compound & symmetry & functional & result \\
\hline
FrK(ClO$_{4}$)$_{2}$ & R$\bar{3}$m & ML-DFT (r2SCAN) & bulk elastic modulus 16.8 GPa \\
Pb-doped Ag at 500 K & - & ML-DFT (r2SCAN) & ΔG$_{seg}$ (bulk → GB) -0.32 eV \\